Learned estimates of DFT results for possibly hypothetical materials (not calculations)

With ML-r²SCAN+rVV10, we obtain for amorphous WO3/Bi2O3-doped SiO2 (14.6 mol% WO3 and 4.2 mol% Bi2O3) (remark: a learned potential made the glass) a Young's modulus of 54 GPa.